Surrogate-model predictions for known or invented materials (not simulated directly):

According to ML-r²SCAN+rVV10 with HSE06 band edges, I4/mmm zirconium trialuminide (101)/F-43m gallium arsenide (110), lattice match 4 (remark: this method failed a lab check) has a Schottky barrier height for electrons of 0.64 eV. At the ML-r²SCAN+rVV10 with HSE06 band edges level, C2/c Cu6Sn5(001) on R-3m CuInO2(01-12) (remark: this method failed a lab check) shows a Schottky barrier height for electrons of 0.31 eV. According to ML-r²SCAN+rVV10 with HSE06 band edges, I41md tantalum arsenide (001)/P63/mmc sodium antimonide (10-11) (remark: this method failed a lab check) has a Schottky barrier height for electrons of -0.36 eV. At the ML-r²SCAN+rVV10 with HSE06 band edges level, I41/amd Zr9S2(001) on P63mc BeO(10-10) (remark: this method failed a lab check) shows a Schottky barrier height for electrons of 4.47 eV.